Estimated by a model fitted to DFT

We ran ML-estimated HSE06 on a pair made of a zirconium vacancy defect and an yttrium dopant on a zirconium site in HfZrO4 in Pc, monoclinic (an ordered alloy) and found that its complex binding energy (positive = bound) for Y_Zr′ + Vac_Zr′′′′ → (Y_Zr–Vac_Zr)′′′′′ is -0.43 eV.
When a pair made of a beryllium interstitial and a lanthanum dopant on a zirconium site in monoclinic ZrO2 in P21/c, monoclinic is calculated with ML-predicted HSE06, the complex binding energy (positive = bound) for La_Zr′ + Be_i^•• → (La_Zr–Be_i)^• is 0.62 eV.